Approximate values: calculated results with some random noise added.

The conduction band offset (SrMg2N2 relative to GaN) obtained with approximate r²SCAN+rVV10 with HSE06 band edges for SrMg2N2(0001) [P-3m1]/GaN(110) [F-43m] is 0.6 eV.
Here the conduction band offset (Cs2S3 relative to HfO2) for Cmc21 Cs2S3(110) on P21/c HfO2(10-1) is given by approximate r²SCAN+rVV10 with HSE06 band edges as -0.8 eV.
This section concerns ScTaO4(110) [P2/c]/PbS(110) [Fm-3m], whose conduction band offset (ScTaO4 relative to PbS) in approximate r²SCAN+rVV10 with HSE06 band edges is 2.58 eV.
Note that the approximate r²SCAN+rVV10 with HSE06 band edges conduction band offset (LaLuO3 relative to PbZrO3) for LaLuO3(001) [Pnma]/PbZrO3(100) [Pbam] is 1.2 eV.
According to approximate r²SCAN+rVV10 with HSE06 band edges, the conduction band offset (ScPdSb relative to NdScO3) for F-43m ScPdSb(110) on Pnma NdScO3(100) (remark: 4f levels left out) equals -1.47 eV.
With exchange and correlation described by approximate r²SCAN+rVV10 with HSE06 band edges, the conduction band offset (HfO2 relative to NiWO4) for HfO2(110) [Fm-3m]/NiWO4(120) [P2/c] is 2.07 eV.
Modelling HfO2(111) [Fm-3m]/Ba3P4(100) [Fdd2] with approximate r²SCAN+rVV10 with HSE06 band edges, one finds that the conduction band offset (HfO2 relative to Ba3P4) is about 0.25 eV.
At the approximate r²SCAN+rVV10 with HSE06 band edges level, the conduction band offset (GeTe relative to BaZnF4) for Fm-3m GeTe(110) on Cmc21 BaZnF4(010) is -2.2 eV.
For the conduction band offset (LaOF relative to HfO2) of LaOF(100) [P4/nmm]/HfO2(110) [Pca2_1], approximate r²SCAN+rVV10 with HSE06 band edges yields 0.1 eV.
For B4C(010) [Cm]/BaAgSb(10-12) [P6_3/mmc], the conduction band offset (B4C relative to BaAgSb) at the approximate r²SCAN+rVV10 with HSE06 band edges level of theory is 1.56 eV.
This section concerns Si(111) [Fd-3m]/GdNbO4(22-1) [C2/c] (remark: 4f levels left out), whose conduction band offset (Si relative to GdNbO4) in approximate r²SCAN+rVV10 with HSE06 band edges is -0.1 eV.
The short answer is that the approximate r²SCAN+rVV10 with HSE06 band edges conduction band offset (C relative to Y6WO12) for C(111) [Fd-3m]/Y6WO12(10-11) [R-3] is 3.4 eV.
Modelling AgLaOS(001) [P4/nmm]/InAs(100) [F-43m] with approximate r²SCAN+rVV10 with HSE06 band edges, one finds that the conduction band offset (AgLaOS relative to InAs) is 1.52 eV.
What does approximate r²SCAN+rVV10 with HSE06 band edges give for the conduction band offset (ThOTe relative to BaSnO3) of ThOTe(001) [P4/nmm]/BaSnO3(100) [Pm-3m]? -1.74 eV.
For reference, the approximate r²SCAN+rVV10 with HSE06 band edges conduction band offset (Gd3NbO7 relative to Ca2Ta2O7) for Gd3NbO7(100) [Cmcm]/Ca2Ta2O7(110) [Fd-3m] (remark: 4f levels left out) is about -0.54 eV.
If you need the conduction band offset (GeAsSe relative to Cu2ZnGeS4) for GeAsSe(001) [Pnna]/Cu2ZnGeS4(001) [I-42m], approximate r²SCAN+rVV10 with HSE06 band edges gives about -0.9 eV.
We consider SrY2O4(001) [Pnma]/InSe(0001) [R3m], for which the approximate r²SCAN+rVV10 with HSE06 band edges conduction band offset (SrY2O4 relative to InSe) is 3.21 eV.
The approximate r²SCAN+rVV10 with HSE06 band edges conduction band offset (CuScS2 relative to BaCeO3) for CuScS2(11-20) [P3m1]/BaCeO3(010) [Pnma] is 0.68 eV.
